Learned estimates of DFT results (not calculations)

When amorphous Sb81Al19 oxynitride with 40% N is calculated with ML-DFT-r2SCAN (remark: a learned potential made the glass), the estimated gap with tail states is 2.0 eV.

We ran ML-DFT-HSE06 on amorphous As₀.₄₅S₀.₃₇Ge₀.₁₈ (remark: a learned potential made the glass) and found that its estimated gap without tail states is 2.1 eV.

We ran ML-DFT-HSE06 on amorphous Ge18Pd11Sb12Se59 (remark: a learned potential made the glass) and found that its estimated gap without tail states is 2.2 eV.

When amorphous Ge81Ti11Sc8 oxynitride with 30% N is calculated with ML-DFT-HSE06 (remark: a learned potential made the glass), the estimated gap with tail states is 3.4 eV.